Machine-learning estimates, not calculations

Calculations on Pmmn Cu3Sn(001) on F-43m ZnS(100) with ML-predicted r2SCAN+rVV10 (remark: this method failed a lab check: work of separation) yield an interfacial work of separation of 0.89 J/m².
Calculations on the YZn(100)/strontium orthotitanate (001) interface with ML-predicted r2SCAN+rVV10 (remark: this method failed a lab check: work of separation) yield an interfacial work of separation of 1.47 J/m².
With ML-predicted r2SCAN+rVV10, we obtain for lanthanum(111) deposited on Ti-terminated Ti$_2$SC(0001) (remark: this method has passed no lab check, and failed one on pairs that react) an interfacial work of separation of 2.63 J/m².
With ML-predicted r2SCAN+rVV10, we obtain for Cmcm Nb2B3(010) on P21/m TaS3(10-1) an interfacial work of separation of 2.55 J/m².
Calculations on R-3m Ti5Al2C3(0001) on P-6m2 WN(0001) with ML-predicted r2SCAN+rVV10 yield an interfacial work of separation of 6.52 J/m².
With ML-predicted r2SCAN+rVV10, we obtain for beryllium(0001) deposited on molybdenum mononitride (10$\bar{1}$1) (remark: this method has passed no lab check, and failed one on pairs that react) an interfacial work of separation of 3.39 J/m².
Calculations on the Nb$_2$Se(001)/tantalum arsenide (001) interface with ML-predicted r2SCAN+rVV10 yield an interfacial work of separation of 3.02 J/m².
With ML-predicted r2SCAN+rVV10, we obtain for the indium(001)/barium iodide (100) interface (remark: this method failed a lab check: work of separation) an interfacial work of separation of 0.23 J/m².
With ML-predicted r2SCAN+rVV10, we obtain for the BaNbO$_3$(100)/yttrium tetraboride (100) interface an interfacial work of separation of 2.59 J/m².
Calculations on the LaPt$_2$(111)/NbIr$_3$(110) interface with ML-predicted r2SCAN+rVV10 yield an interfacial work of separation of 4.23 J/m².
With ML-predicted r2SCAN+rVV10, we obtain for Cmcm AgCuS(010) on F-43m GaAs(100) an interfacial work of separation of 1.29 J/m².
Calculations on Ibam Ti6Ge5(010) on Pm-3m LaZn(100) with ML-predicted r2SCAN+rVV10 yield an interfacial work of separation of 2.75 J/m².
Calculations on the Cu$_3$Au(111)/PdCoO$_2$(0001) interface with ML-predicted r2SCAN+rVV10 yield an interfacial work of separation of 3.92 J/m².
Calculations on the dimolybdenum carbide (111)/lanthanum oxyorthosilicate (10$\bar{1}$) interface with ML-predicted r2SCAN+rVV10 (remark: this method failed a lab check: work of separation) yield an interfacial work of separation of 1.36 J/m².
With ML-predicted r2SCAN+rVV10, we obtain for the tantalum disilicide (10$\bar{1}$0)/rubidium bromide (100) interface (remark: this method failed a lab check: work of separation) an interfacial work of separation of 0.7 J/m².
With ML-predicted r2SCAN+rVV10, we obtain for the iron platinum (100)/calcium tungstate (112) interface (remark: this method failed a lab check: work of separation) an interfacial work of separation of 1.01 J/m².